Surrogate-model predictions for materials that may not exist (not calculations).

- CoNbTa6 in #2: ML-r2SCAN meta-GGA ħω of the lowest plasmon 23 eV